crystal, space group, functional, Eg (r2SCAN+SOC) [eV]
monoclinic K₃GaSe₃, "C2/m, monoclinic", ML-r²SCAN with spin–orbit coupling, 2.68
monoclinic Rb₂KYBr₆, "P2₁/c, monoclinic", ML-r²SCAN with spin–orbit coupling, 5.01